| compound | space group | case | functional | remark | result |
|---|---|---|---|---|---|
| junction between SrZrxSn1−xO3 (x = 0.25) and YLuO3 on KTa0.25Nb0.75O3(001) | - | - | an ML model of a dielectric-dependent hybrid with spin–orbit coupling | this method failed a lab check | conduction-band offset (YLuO3 minus SrZr0.25Sn0.75O3) 2.0 eV |
| dolomite-type CaSn(BO3)2 | - | temperature: 300 | ML-r2SCAN meta-GGA | - | average lattice thermal conductivity κ_L at 300 K without isotope scattering (Boltzmann transport equation, r2SCAN) 11 W/m·K |
| non-crystalline Ge10S71Sb19 | - | - | an ML model of a learned potential | - | density ρ 3.2 g/cm^3 |
| CuCd3InS5 | P1 | - | ML-r2SCAN meta-GGA | - | ε_elec from r2SCAN 6.8 |
| Ti5AlSe10 | P-1 | - | ML-r2SCAN meta-GGA | - | predicted energy gap 0.0 eV |
| Zn3In4 | Cmmm | - | ML-r²SCAN+rVV10 | - | shear modulus μ 14 GPa |
| 1L GaSe contacted by Ru (11-20) | - | - | ML-r²SCAN+rVV10 | - | work per unit area to rigidly separate the interface 1.6 J/m2 |
| orthorhombic CrB (010) covered by cubic TaIr3 (100) | - | - | ML-r²SCAN+rVV10 | this method failed a lab check | ideal work of separation (W_sep) 6.2 J/m2 |